Predictions of a model fitted to DFT for possibly hypothetical materials.

With an ML model of a dielectric-dependent hybrid + SOC, we obtain for the β-AlGa0.5In0.5O3/β-Ga1.25Al0.75O3 heterojunction grown on β-Al0.5Ga1.5O3(001) (remark: this method failed a lab check) a CBM of β-Al0.75Ga1.25O3 relative to β-AlIn0.5Ga0.5O3 of 0.57 eV.

Calculations on a trigonal PtSe2 (0001)/trigonal GaPO4 (0001) stack with ML-r2SCAN+rVV10 with HSE06 band edges (remark: this method failed a lab check) yield an electron barrier height of 3.38 eV.

Calculations on amorphous (ZnO)0.521(Ga2O3)0.212(GeO2)0.267 with ML-r2SCAN+rVV10 (remark: a learned potential made the glass) yield a Young's modulus of 90 GPa.

With ML-r2SCAN meta-GGA, we obtain for La4Mg3Zn2In3 (space group Pnnm) a shear modulus of 30.4 GPa.